Typical value at room temperature, ML-estimated room-temperature thermal conductivity of Rb9Sn2ICl14: 0.299 W/(m K)

Typical value at room temperature, ML-estimated room-temperature thermal conductivity of Sm4SiO8: 1.91 W/(m K)

Typical value at room temperature, ML-estimated room-temperature thermal conductivity of Na2Te3IrO9: 0.378 W/(m K)

Typical value at room temperature, ML-estimated room-temperature thermal conductivity of Y0.98Sc0.02VO4: 8.6 W/(m K)